Estimates, from a fitted model

# ML-estimated work function [electronvolts]; ML-estimated room-temperature thermal conductivity [W/mK]; ML-estimated shear modulus [GPa]; ML-estimated highest optical phonon frequency [meV]
Ga4 Ge3: 4.42, 4.4, 36, 32.0
Ho2 Mg1 O4 (P4/ncc): 4.20, 3.4, 75, 81.2
dichromium carbide (Cr₂C) (Pbcn): 4.05, 10, 130, 83.9
S4 Sr1 Y2: 3.95, 2.2, 33, 40.4
Bi₀.₈₅Sb₁.₁₅Te₃: 5.10, 1.2, 19, 19.0
Cl2 O2 S1 Se1 Te1: 5.44, 1.0, 9, 112
ZrGe2As4: 4.86, 2.3, 39, 36.2
AlTe: 5.00, 7.9, 15, 50.6